Task: estimate the ML-r²SCAN+rVV10 result for orthorhombic Ag2MgTiS4 (silver magnesium titanium sulfide) (space group Pmn2_1, #31).
Answer: ΔHf -0.96 eV per atom

Q: What does ML-r²SCAN+rVV10 give for monoclinic Ba3Ga2Sb4 (barium gallium antimonide) (space group C2/c, #15)?
A: The incompressibility is 34.7 GPa.

Task: estimate the ML-r²SCAN+U result for tetragonal Ca6Fe2Co3Mo3O21 (space group I4/mmm, #139).
Answer: G-modulus 74 GPa

Task: estimate the ML-r²SCAN+rVV10 result for Cs3ZnH5 (space group I4/mcm).
Answer: electron effective mass 0.82 m_e

Q: What does ML-HSE06 give for a-Y0.55Si0.45OxNy (N/(N+O) = 0.33) (remark: a learned potential made the glass)?
A: The estimated Eg including tail states is 4.23 eV.

Task: estimate the ML-r2SCAN result for a Mo3Sr gate on a-SiO2 (remark: a learned potential made the glass; this method failed a lab check).
Answer: effective work function of the metal on the dielectric 2.99 eV

Task: estimate the ML-r2SCAN result for NaInGe7P2 (space group P21/m) (temperature: 300).
Answer: Tr(κL)/3 of the isotopically pure material at room temperature (BTE, r2SCAN functional) 3.7 W/m-K

Task: estimate the ML-r²SCAN+rVV10 result for a-Ti0.42Ta0.36Al0.22O2.07 (remark: a learned potential made the glass).
Answer: material density 5.47 g/cm3